Estimates for ideal, clean interfaces

* Fm-3m ScB12(110) on Pca21 ZrO2(100): ML-estimated r2SCAN+rVV10 (remark: this method failed a lab check: work of separation) work of separation W_sep 2.56 J m⁻²